Estimates, from a fitted model

# ML-estimated incompressibility [GPa]; ML-estimated energy of formation [eV/atom]; ML-estimated highest phonon frequency [cm^-1]; ML-estimated θ_D [kelvins]
HoAl0.4Cd0.6: 63 -0.42 220 231
Ir4Mo5: 310 -0.24 260 411
Mg0.93Mn0.07Sc2O4: 170 -3.67 670 669
Be22Ni: 130 -0.07 830 1102
BaGaBr5 (P2_1, no. 4): 17 -1.75 260 146
Bi(LaO2)3: 100 -3.08 570 310
Be3Al2Si6S18: 50 -1.00 700 392
Y2In8Rh: 69 -0.50 190 230
CsZn2CdF7: 61 -2.69 550 301
CaLu2Al6Rh2: 100 -0.72 380 346
Zr5Rh3: 130 -0.67 210 189
Cs2Fe3SeBr12: 12 -0.96 290 122
ordered Si0.75Ge0.25O2: 45 -2.86 1200 510
SmNi4Sb: 130 -0.49 260 296
Co2RhSe3: 90 -0.35 270 274
Ta8P: 220 -0.28 380 263
DyFe2O4: 140 -2.43 680 435
Li3Co2SbS6: 40 -0.83 430 285
CoGeIr: 220 -0.22 290 300
Nb2Ga5 (P4/mbm, no. 127): 130 -0.32 290 416
Cl3Cs2Nb3O7: 35 -2.59 890 244
Pd2As3S: 110 -0.35 330 270
Al1.9Sc0.1O3 (R-3c): 240 -3.50 810 982
LaRh4P12: 160 -0.73 470 512